# ML estimates (not calculations)

Formula  Symmetry  Case  Theory  Remark  Result
tetragonal TaVO₅  P4/n  temperature: 300 K  ML-DFT-r2SCAN  -  isotopically pure lattice thermal conductivity 5.8 W/(m K)
monoclinic SrCa₄O₅  C2/m  -  ML-r²SCANh  without LO-TO splitting  highest zone-center phonon 488 cm⁻¹
wurtzite-stannite Cu₂HgSiS₄  -  S monovacancy (V_S)  ML-DD-RSH-CAM  further charges may be stable  transition level above valence band (0/-1) 1.91 eV
TiRu (110) on top of RuAl₂ (001)  -  -  ML-r²SCAN+rVV10  this method failed a lab check  work of separation 4.58 J/m²
β-Al0.75In0.25GaO3/β-Al1.25In0.5Ga0.25O3 on β-Al0.5Ga1.5O3(010)  -  -  an ML model of a dielectric-dependent hybrid+SOC  this method failed a lab check  electron barrier from the first layer into the second -0.16 eV
a-Si–Te–Se (10 at.% Si, 13 at.% Te and 77 at.% Se)  -  -  ML-DFT-HSE06  a learned potential made the glass  predicted gap without tail states 1.99 eV
a-In₀.₆₁Sn₀.₃₆Hf₀.₀₃Ox  -  -  ML-r²SCAN+rVV10  a learned potential made the glass  Young's modulus 116 GPa
Pt (110)/single-layer MoSi₂N₄ contact  -  -  ML-r²SCAN+rVV10  -  unrelaxed work of separation 0.72 J/m²